Machine-learning estimates, not calculations

Calculations on a PdHg(111) (P4/mmm)/Bi2Te3(0001) (R-3m) stack with estimated r2SCAN+rVV10 (remark: this method failed a lab check: work of separation) yield a work of separation (WoS) of 0.94 J m-2.

With estimated r2SCAN+rVV10, we obtain for a TiSi(110) (Pnma)/Bi12GeO20(110) (I23) stack (remark: this method failed a lab check: work of separation) a work of separation (WoS) of 1.89 J m-2.

Calculations on a Sr2NI(11-20) (R-3m)/CeO2(111) (Fm-3m) stack with estimated r2SCAN+rVV10 yield a work of separation (WoS) of 0.74 J m-2.

With estimated r2SCAN+rVV10, we obtain for C2/m TiO(20-1) on P4/nmm TaMoN(001) a work of separation (WoS) of 1.64 J m-2.

With estimated r2SCAN+rVV10, we obtain for Al(111) on a VN(001) (rock salt type) substrate (remark: this method has passed no lab check, and failed one on pairs that react) an interfacial cleavage energy of 1.44 J m-2.

Calculations on a TaGe2(10-11) (P6222)/Ru(10-11) (P63/mmc) stack with estimated r2SCAN+rVV10 yield a work of separation (WoS) of 4.43 J m-2.

Calculations on a La(111) (Fm-3m)/Ir4Si5(10-1) (P21/m) stack with estimated r2SCAN+rVV10 yield a work of separation (WoS) of 3.39 J m-2.

With estimated r2SCAN+rVV10, we obtain for a HoTl(100) (Pm-3m)/NiO(100) (Fm-3m) stack (remark: this method failed a lab check: work of separation) a work of separation (WoS) of 1.94 J m-2.

With estimated r2SCAN+rVV10, we obtain for a Ta4N5(100) (I4/m)/NaBr(110) (Fm-3m) stack (remark: this method failed a lab check: work of separation) a work of separation (WoS) of 0.69 J m-2.

With estimated r2SCAN+rVV10, we obtain for a LiBr(100) (Fm-3m)/Na2HgO2(001) (I4/mmm) stack a work of separation (WoS) of 0.25 J m-2.

Calculations on a Cr5B3(112) (I4/mcm)/Cu3PSe4(010) (Pmn21) stack with estimated r2SCAN+rVV10 (remark: this method failed a lab check: work of separation) yield a work of separation (WoS) of 3.04 J m-2.

With estimated r2SCAN+rVV10, we obtain for a Ga(111) (Cmce)/Mo3Ga(110) (Pm-3n) stack a work of separation (WoS) of 4.44 J m-2.

Calculations on an Au(100) (Fm-3m)/HfRu(110) (Pm-3m) stack with estimated r2SCAN+rVV10 yield a work of separation (WoS) of 3.74 J m-2.

With estimated r2SCAN+rVV10, we obtain for an YAg(111) (Pm-3m)/Nd2O2S(0001) (P-3m1) stack (remark: this method failed a lab check: work of separation) a work of separation (WoS) of 1.4 J m-2.

Calculations on Fm-3m Ni(100) on R-3m NiCl2(0001) with estimated r2SCAN+rVV10 (remark: this method failed a lab check: work of separation) yield a work of separation (WoS) of 0.37 J m-2.

With estimated r2SCAN+rVV10, we obtain for a Ru2B3(10-10) (P63/mmc)/Na(100) (Im-3m) stack a work of separation (WoS) of 1.62 J m-2.

Calculations on a Gd3NbO7(111) (Cmcm)/CsS(011) (Immm) stack with estimated r2SCAN+rVV10 yield a work of separation (WoS) of 0.97 J m-2.

With estimated r2SCAN+rVV10, we obtain for a PrPt2(100) (Fd-3m)/Hf3Al3C5(0001) (P63/mmc) stack a work of separation (WoS) of 3.24 J m-2.

Calculations on a CrB4(101) (Pnnm)/Pd7Se2(001) (P21/c) stack with estimated r2SCAN+rVV10 yield a work of separation (WoS) of 2.81 J m-2.

With estimated r2SCAN+rVV10, we obtain for a LuPd(110) (Pm-3m)/ZnSe(110) (F-43m) stack (remark: this method failed a lab check: work of separation) a work of separation (WoS) of 1.57 J m-2.

With estimated r2SCAN+rVV10, we obtain for a Pd2Ge(10-10) (P-62m)/TiRe(100) (Pm-3m) stack a work of separation (WoS) of 4.29 J m-2.

With estimated r2SCAN+rVV10, we obtain for I41/amd TiO2(101) on C2/c LiTa3O8(110) a work of separation (WoS) of 0.44 J m-2.

With estimated r2SCAN+rVV10, we obtain for I4/mcm Zr2Ni(211) on Pm-3m ZrRu(100) a work of separation (WoS) of 4.79 J m-2.

With estimated r2SCAN+rVV10, we obtain for a FePt(100) (P4/mmm)/Nb3Te(100) (Pm-3n) stack a work of separation (WoS) of 4.45 J m-2.

Calculations on P-31m Ta2N(0001) on P6/mmm HfB2(10-11) with estimated r2SCAN+rVV10 yield a work of separation (WoS) of 4.96 J m-2.

Calculations on an Ag2F(01-11) (P-3m1)/NaI(110) (Fm-3m) stack with estimated r2SCAN+rVV10 (remark: this method failed a lab check: work of separation) yield a work of separation (WoS) of 0.9 J m-2.

With estimated r2SCAN+rVV10, we obtain for a NiSb2(010) (Pnnm)/CaF2(111) (Fm-3m) stack (remark: this method failed a lab check: work of separation) a work of separation (WoS) of 0.21 J m-2.

With estimated r2SCAN+rVV10, we obtain for Fm-3m Ag(110) on Pm-3m Pd3Sn(111) a work of separation (WoS) of 2.18 J m-2.

Calculations on a Dy(0001) (P63/mmc)/RbYS2(10-11) (R-3m) stack with estimated r2SCAN+rVV10 (remark: this method failed a lab check: work of separation) yield a work of separation (WoS) of 0.85 J m-2.

Calculations on Cmcm Nb2B3(010) on R-3m Pt3Te4(0001) with estimated r2SCAN+rVV10 yield a work of separation (WoS) of 2.28 J m-2.

Calculations on a TiW(110) (Fd-3m) [bcc (110)]/ZnSnSb2(101) (I-42d) stack with estimated r2SCAN+rVV10 (remark: this method failed a lab check: work of separation) yield a work of separation (WoS) of 2.45 J m-2.

With estimated r2SCAN+rVV10, we obtain for Li(110) on a CoSi(001) (FeSi type) substrate (remark: this method has passed no lab check, and failed one on pairs that react) an interfacial cleavage energy of 2.26 J m-2.